Surrogate-model predictions

Within ML-r2SCAN+rVV10, body-centered cubic V(111) deposited on cubic TiN(100) is found to have a work of separation W_sep of 3.79 J m⁻². Within ML-r2SCAN+rVV10, F-43m AlAs(110) on P4mm PbTiO3(100) is found to have a work of separation W_sep of 1.08 J m⁻².